Formula, Symmetry, System, Method, Formation enthalpy [eV]
ZrTi2C3, Immm, "neutral C vacancy, C-rich", ML-r2SCAN, 0.48
CuSbTe, C2/m, "neutral Cu vacancy, Cu-rich", ML-r2SCAN+rVV10, 0.07